According to ML-r2SCAN+rVV10 and r2SCAN, Ga6Mg2Te10Se (P3, trigonal) has a Fröhlich coupling constant α for electrons of 0.38.
At the ML-DFT (r2SCAN) level, LiInP2S7 (P21) shows a Fröhlich coupling constant α for electrons of 2.11.
At the ML-DFT (r2SCAN) level, Zn2Sn3O8 (P4332) shows a Fröhlich coupling constant α for electrons of 1.17.
At the ML-r2SCAN+rVV10 and r2SCAN level, zirconium tin selenide (ZrSnSe4) (Cmc2_1, orthorhombic) shows a Fröhlich coupling constant α for electrons of 0.66.
According to ML-r2SCAN+U, NdCoWO6 (I-4) has a Fröhlich coupling constant α for electrons of 4.6.
At the ML-DFT (r2SCAN) level, Np2K3SiF13 (P-1, triclinic) shows a Fröhlich coupling constant α for electrons of 20.1.
According to ML-DFT (r2SCAN), La2Ti2O5S2 (I4/mmm) has a Fröhlich coupling constant α for electrons of 2.46.
At the ML-DFT (r2SCAN) level, ZrCrO5 (C2/c) shows a Fröhlich coupling constant α for electrons of 4.0.
According to ML-DFT (r2SCAN), Bi6Ta2MgN6O9 (C2/m, monoclinic) has a Fröhlich coupling constant α for electrons of 1.49.
At the ML-DFT (r2SCAN) level, Rb2S2 (rubidium disulfide) (Immm, orthorhombic) shows a Fröhlich coupling constant α for electrons of 3.26.
At the ML-DFT (r2SCAN) level, In2Ba7Te6F8 (C2/m, monoclinic) shows a Fröhlich coupling constant α for electrons of 2.52.
At the ML-DFT (r2SCAN) level, BeZnSiAg4SnO8 (Pc, monoclinic) shows a Fröhlich coupling constant α for electrons of 1.49.
According to ML-r2SCAN+rVV10 and r2SCAN, MgAg2GeSe4 (P1, triclinic) has a Fröhlich coupling constant α for electrons of 0.303.
According to ML-r2SCAN+rVV10 and r2SCAN, Sc2Cr3O12 (Pbcn) has a Fröhlich coupling constant α for electrons of 3.9.
At the ML-DFT (r2SCAN) level, NaBa4CuO10C2 (I-42m, tetragonal) shows a Fröhlich coupling constant α for electrons of 5.8.
According to ML-r2SCAN+rVV10 and r2SCAN, SrYAgTe3 (Cmcm) has a Fröhlich coupling constant α for electrons of 1.42.
At the ML-DFT (r2SCAN) level, CsSbCl4 (P21/c) shows a Fröhlich coupling constant α for electrons of 6.1.
According to ML-DFT (r2SCAN), francium palladium fluoride (Fr2PdF6) (Fm-3m, cubic) has a Fröhlich coupling constant α for electrons of 11.2.
According to ML-DFT (r2SCAN), AgGaInKPo2S2 (Cc, monoclinic) has a Fröhlich coupling constant α for electrons of 0.69.
According to ML-r2SCAN+rVV10 and r2SCAN, Ga4N3As (I-42m) has a Fröhlich coupling constant α for electrons of 0.226.
According to ML-DFT (r2SCAN), CdSbO2Br (Cmcm, orthorhombic) has a Fröhlich coupling constant α for electrons of 1.97.
According to ML-r2SCAN+rVV10 and r2SCAN, silver sodium sulfide (AgNaS) (P4/nmm, tetragonal) has a Fröhlich coupling constant α for electrons of 1.15.
According to ML-r2SCAN+rVV10 and r2SCAN, C8H8CdN6S2 (P2_1/c, monoclinic) has a Fröhlich coupling constant α for electrons of 6.8.
At the ML-r2SCAN+rVV10 and r2SCAN level, magnesium calcium selenide (Mg3CaSe4) (Aea2, orthorhombic) shows a Fröhlich coupling constant α for electrons of 1.16.
At the ML-r2SCAN+rVV10 and r2SCAN level, strontium yttrium phosphide (Sr3Y2P4) (Pnma, orthorhombic) shows a Fröhlich coupling constant α for electrons of 1.44.
According to ML-DFT (r2SCAN), lanthanum gold oxide (LaAuO3) (Pnma, orthorhombic) has a Fröhlich coupling constant α for electrons of 3.23.
According to ML-r2SCAN+rVV10 and r2SCAN, Na2SnCl6 (P21/c) has a Fröhlich coupling constant α for electrons of 3.8.
At the ML-DFT (r2SCAN) level, NbLi2SiF11 (C2/c, monoclinic) shows a Fröhlich coupling constant α for electrons of 18.9.
At the ML-DFT (r2SCAN) level, barium lutetium oxide (BaLu2O4) (Cmcm, orthorhombic) shows a Fröhlich coupling constant α for electrons of 2.34.
At the ML-DFT (r2SCAN) level, La3Ga5O12 (lanthanum gallium garnet) (Ia-3d, cubic) shows a Fröhlich coupling constant α for electrons of 1.58.
At the ML-DFT (r2SCAN) level, AgSiF5 (C2/c, monoclinic) shows a Fröhlich coupling constant α for electrons of 4.5.
At the ML-DFT (r2SCAN) level, gallium tin oxide (Ga4SnO7) (Pmn2_1, orthorhombic) shows a Fröhlich coupling constant α for electrons of 2.22.